ML estimates for materials that may not exist

According to ML-r2SCAN, Sr<sub>4</sub>Mg<sub>6</sub>Zn<sub>6</sub>BMo<sub>2</sub> in Pmmn has a light transmittance τ<sub>v</sub> of a 10 nm layer of 27.4 %. At the ML-r²SCAN+U level, MnGaO<sub>3</sub> in Pna2<sub>1</sub> shows an energy by which FM order is favored over the best competing order of -7 meV per magnetic atom. According to ML-r²SCAN+rVV10, KLaO<sub>2</sub> in R-3m has a Young's modulus (Y) of 98 GPa. According to ML-r2SCAN, Ag<sub>2</sub>MgSiS<sub>4</sub> in I-4 (at 300 K) has a percentage share of four-phonon interactions in the scattering of heat-conducting phonons of 33.4. At the ML-r2SCAN level, Mg<sub>16</sub>PS<sub>15</sub> in Fmm2 shows a S-wave velocity V<sub>S</sub> of 3.30 km s⁻¹. According to ML-r2SCAN, Ba<sub>4</sub>In<sub>6</sub>AgSn<sub>6</sub>Pd<sub>9</sub> in C2/m has an average interband contribution to Im(ε) in the 800–2500 nm range of 39.4. At the ML-r²SCAN+rVV10 with HSE06 band edges level, a Zr-on-Ni antisite in Hf<sub>2</sub>ZrNi<sub>4</sub>Bi<sub>2</sub>Sb<sub>2</sub> in I-42m (in the growth that favours it most) (remark: further charges may be stable) shows a formation energy at the VBM for charge state 0 of 2.97 eV. At the ML-r²SCAN+rVV10 level, Gd9H33C23N2O13 in P1 shows a bulk-to-shear modulus ratio of 2.00. According to ML-r²SCAN+rVV10 with HSE06 band edges, the magnesium(10-10)/disilicon dinitride oxide (110) interface (remark: this method failed a lab check) has a p-type barrier height of 3.38 eV. According to ML-r2SCAN, Te<sub>8</sub>Ru in I4/mmm has a normalized volume derivative of the magnetic moment, (V/M)(dM/dV) of 4.50. According to ML-r2SCAN, Zn2Si2AsP3 in C2 has an average LO phonon energy of 48.0 meV. At the ML-r2SCAN level, Ta<sub>4</sub>Pd in Fmmm (remark: probably metallic, and in good metals electrons carry most of the heat) shows a minimum lattice thermal conductivity of 0.655 W/mK. At the ML-r²SCAN + spin-orbit coupling level, Rb4CaU3O12 in Im-3m shows a spin-splitting parameter α of the valence band of 0.0000 eV Å. At the ML-PBEsol level, B4Bi3Se in Cmmm shows a Fermi-level density of states of 0.258 per eV per atom. According to ML-HSE06, Cs<sub>2</sub>TlCl<sub>5</sub> in Pnma has an estimated minimum direct band gap of 3.06 eV. According to ML-r²SCAN+rVV10, aluminum(111) on MnZrO<sub>3</sub>(01-12) [R-3] has a minimum interfacial distance of 1.81 angstrom. At the ML-r²SCAN with HSE06 band edges level, a dicobalt silicide/silicon(001) Schottky junction, with Er segregation (remark: this method failed a lab check; 4f levels left out) shows a p-type barrier height of 0.72 eV. According to ML-r²SCAN+rVV10, a neutral Se monovacancy in ordered CdS<sub>0.25</sub>Se<sub>0.75</sub> in P-43m (Se-rich) has a ΔM<sub>net</sub> of -0.01 Bohr magnetons. According to ML-r2SCAN, CaSi<sub>2</sub>O<sub>5</sub> in C2/c has a F<sub>vib</sub> including zero-point energy at 100 K of 93.0 meV atom⁻¹. At the ML-r2SCAN level, a neutral Mn monovacancy in MnNb<sub>3</sub>S<sub>6</sub> in P6<sub>3</sub>22 (Mn-rich) shows a ΔM<sub>net</sub> of -5.22 Bohr magnetons. At the ML-PBEsol+U level, Pt<sub>3</sub>SO<sub>6</sub> in R3 shows a maximum longitudinal piezoelectric strain coefficient of 6.9 pC/N. According to ML-r²SCAN+rVV10, CrSI in I4<sub>1</sub>md has an energy by which FM order is favored over the best competing order of 9 meV per magnetic atom. According to ML-r2SCAN, Sm<sub>2</sub>Rh<sub>3</sub>Ge in R-3m has a Fermi-level density of states of 0.522 per eV per atom. At the ML-r2SCAN level, YSc<sub>2</sub>Al<sub>3</sub> in P4/mmm shows a bandgap calculated with spin–orbit coupling (SOC) of 0.00 eV. At the ML-r2SCAN level, SrNi5Pd7 in Imm2 shows a reflectivity at 650 nm of 62.6 %. According to ML-r2SCAN, BaLa<sub>3</sub>Mg<sub>12</sub>Sn in Im-3m has a light transmittance τ<sub>v</sub> of a 10 nm layer of 26.6 %. At the ML-r2SCAN level, CaMgPtAl5 in Imm2 shows a minimum plasma frequency of 4.45 eV. At the ML-r2SCAN level, RbCa(NO<sub>2</sub>)<sub>3</sub> in R3 shows a sum of infrared (IR) band intensities of 3688 km/mol. At the ML-r²SCAN shifted to the HSE06 gap level, Ca<sub>2</sub>Si<sub>3</sub>O<sub>8</sub> in P2<sub>1</sub> shows an Abbe number (ν<sub>d</sub>) of 72. According to ML-r2SCAN, Mn<sub>2</sub>NbZn<sub>2</sub>Co<sub>7</sub> in P6<sub>3</sub>/mmc has a charge-current spin polarization P<sub>j</sub> of 45 %. At the ML-r²SCAN+U level, SmWO4 in P2/c (at 300 K) shows an upper cut-off frequency enclosing 90% of the integrated spectral thermal conductivity κ(ω) of 229 1/cm. According to ML-r²SCAN+U, Y2NiScO6 in R3 has a specific isochoric heat capacity c<sub>v</sub> at T = 298 K of 0.521 J/(g K).